However they are worded, all statements below give machine-learned estimates of the named method's results, not calculations or measurements. Some random noise has been added.

Surrogate HSE06 puts the defect-pair binding energy for the nearest-neighbour pair of La substituting for Si and Li at an interstitial site in SiGe (F-43m) (remark: all defects neutral) at 1.7 eV.
Result for the defect in germanium made by adding a single H interstitial to the C4V complex, surrogate HSE06 level, capture energy (drop in energy on adding one neutral interstitial to the neutral cluster): 3.34 eV.
Within the surrogate HSE06 approximation, the binding energy of the added interstitial for an interstitial Nb atom attached to the PV cluster in germanium (remark: all defects neutral) takes the value about 3.1 eV.
The surrogate HSE06 functional places the binding energy of the added interstitial for the complex formed when Zn at an interstitial site joins the Te2V complex in germanium (remark: all defects neutral) at 3.1 eV.
The table lists the surrogate HSE06 neutral-state binding energy for Ge occupying one Si site in the first coordination shell of the Mn_Si substitutional defect in Si (Fd-3m) as 0.2 eV.
For SiGe, ordered as zinc blende (the real alloy is random) with one Ag atom in place of a host Ge atom sitting right next to substitutional Pt on the Si site, the surrogate HSE06 pairing energy (isolated neutral defects minus neutral pair, positive if bound) is 0.12 eV.
Density functional theory with surrogate HSE06 puts the binding energy (separated minus paired, all defects neutral) for Cu occupying one Si site adjacent to one vanadium atom in place of a host Si atom in Si at 2.07 eV.
The surrogate HSE06 prediction for the binding energy (energy released when two neutral defects form a neutral pair) of a single Pd interstitial with substitutional Sr on the Ge site as its nearest neighbour in Ge (Fd-3m) is about 2.44 eV.
In the case of the Mn interstitial added to the dopant-decorated vacancy Sb3V in germanium, the interstitial trapping energy (energy before capture minus energy after, neutral charge states throughout) from surrogate HSE06 is 2.66 eV.
The surrogate HSE06 result for the neutral binding energy (referenced to the two isolated neutral defects, positive if pairing is favoured) of the Ru interstitial in the first coordination shell of the C_i defect in silicon is 1.3 eV.
For the neutral complex binding energy of one As atom in place of a host Si atom in the first coordination shell of substitutional Y in Si, surrogate HSE06 yields about 1.60 eV.
Estimated pair binding energy (energy of the isolated neutral defects minus that of the neutral pair) for Cr substituting for Si and one Ta atom in an interstitial position on neighbouring sites in SiGe, ordered as zinc blende (the real alloy is random) (surrogate HSE06): about 2.6 eV.
